{"compound": "Hf", "space_group": "P63/mmc", "system": "Cu in dilute solid solution", "method": "ML-r2SCAN", "heat of solution from its element [eV]": 0.7}
{"compound": "amorphous Co87Zr10W3", "method": "ML-r2SCAN", "remark": "a learned potential made the glass; the modulus is about 15% above a fully relaxed glass's", "Young's modulus [GPa]": 151}
{"compound": "(01-12)-oriented La6SbO12 surface", "space_group": "R-3", "method": "ML-r2SCAN", "work function [eV]": 4.8}
{"compound": "LiSbTe3O12", "space_group": "Pmn21", "method": "ML-r2SCAN", "remark": "without LO-TO splitting", "highest zone-center phonon frequency [cm⁻¹]": 886}
{"compound": "a-Tm0.6Ti0.4O1.7 in contact with 1L MoS2", "method": "ML-r2SCAN with hybrid band edges", "remark": "a learned potential made the glass; this method failed a lab check; 4f levels left out", "electron barrier [eV]": 2.2}
{"compound": "(10-11)-oriented SrLa4Ti4O15 surface", "space_group": "P-3c1", "system": "from the bulk band edges", "method": "ML-HSE06", "ionization potential [eV]": 6.6}
{"compound": "β-AlGaO3/β-Al0.25In0.25Ga1.5O3 heterojunction on β-Al1.5In0.25Ga0.25O3(−201)", "method": "an ML model of a dielectric-dependent hybrid+SOC", "remark": "this method failed a lab check", "electron barrier from the first layer into the second [eV]": -0.8}
{"compound": "La0.5Bi0.5Sc0.5In0.5O3/CaZrO3 heterojunction on SrZrO3(001)", "method": "an ML model of a dielectric-dependent hybrid+SOC", "remark": "this method failed a lab check", "electron barrier from the first layer into the second [eV]": 1.0}
{"compound": "Cs2Ra2AsAtCl6", "space_group": "R-3m", "method": "ML-r2SCAN+rVV10", "hole mass [m_e]": 2.7}
{"compound": "(001)-oriented Ba2Zr3O8 surface", "space_group": "C2/m", "method": "ML-r2SCAN", "surface energy [J/m²]": 0.8}
{"compound": "NbPOCl8", "space_group": "Pnma", "system": "at 300 K", "method": "ML-r2SCAN", "isotopically pure lattice thermal conductivity [W/(m K)]": 0.5}
{"compound": "CuSi10N3H9Cl2", "space_group": "C2", "method": "ML-r2SCAN+rVV10", "predicted band gap [eV]": 1.0}